Estimates, from a fitted model

Columns: ML-estimated fundamental gap [electronvolts]; ML-estimated enthalpy of formation [eV atom⁻¹]; ML-estimated average volume per atom [Å³]
Al2V3BO12: 3.16, -2.69, 12.9
Mo0.26W0.74S0.95Se1.05: 1.77, -0.79, 19.0
Ni5B3O8.82N0.18F: 3.82, -1.90, 9.4
Si3PbI3 (space group I4132): 1.44, -0.28, 33
Cd6Nb4WO19: 3.47, -2.20, 12.5
CsNaP2Se8: 2.24, -0.52, 30
GaBP2: 2.12, -0.45, 15.6
Cs2ZnSn3Te0.24Se7.76: 1.96, -0.76, 33
GdNiS0.85Mo0.15O: 1.16, -2.10, 15.1
Bi1.4Sc0.6Se3: 0.53, -0.75, 27
Fe2SiTe4: 0.45, -0.21, 25
Cd3As1.6P0.4: 0.12, -0.15, 25
Bi2O0.03S2.97: 1.24, -0.31, 25
Co2S3: 0.52, -0.53, 14.8
Ga1.85Cu0.15O3: 3.87, -2.15, 10.6
Co2TeO4: 2.85, -1.26, 12.5
RbCdTmS3: 3.23, -1.65, 26
CrAg(TaTe3)2: 0.08, -0.36, 27
K3Al13Te21: 2.28, -0.74, 33
LaMg3P3: 1.12, -1.06, 23
Rb2HfCl6: 5.25, -2.30, 29
F: 6.13, -0.22, 15.2
MgZn4SeS4: 3.50, -1.14, 21
Ba2FeSO6: 2.60, -2.48, 14.5